Machine-learned estimates follow: all values approximate what the named method would give, and none is a calculation or measurement. Some random noise has been added.

For a system consisting of CuPd(110) in contact with Sr-terminated SrVO3(001) across an interface containing sulfur at 13.7 atoms per nm² (remark: this method has passed no lab check, and failed one on pairs that react), the ML-predicted r2SCAN+rVV10 relaxed separation work is 1.06 J/m2.
The ML-predicted HSE pair binding energy (neutral pair from neutral constituents, energy cost of separating the pair) for v$_\text{Si}$–Cu$_\text{Zr}$ in zircon (ZrSiO$_4$) is 1.5 eV.
Note that the ML-predicted HSE binding energy of the complex (positive means attraction) for neutral pair from neutral constituents for the (Sr_Ga + Nb_i) complex in alpha-gallium nitride is 3.99 eV.
Using ML-predicted HSE, we find that the binding energy Eb (isolated defects minus complex) for neutral pair from neutral constituents for a complex of Ru at an interstitial site and a vacancy (Ru_i–V_Ge) in diamond-cubic germanium is about 3.10 eV.
Using ML-predicted HSE, we find that the pairing energy (neutral pair from neutral constituents, positive if bound) for the (Ag_Sc + Ru_Sc) complex in C-type Sc2O3 is about 0.6 eV.
In the case of Yb3Ge5 on Si(111) with an interstitial nickel atom at the interface (remark: an idealized interface), the segregation energy (dopant energy at the best interface site minus that inside the semiconductor) from ML-predicted r²SCAN is -0.61 eV.
When the (Fe_Si–Ag_i) defect complex in silicon-I is treated with ML-predicted HSE, the Eb (> 0 is attractive) for neutral pair from neutral constituents is 2.3 eV.
Evaluating the Eb (positive means attraction) for neutral pair from neutral constituents for the N-N pair (NO–NO) in hafnon (HfSiO₄) with ML-predicted HSE gives about -0.5 eV.
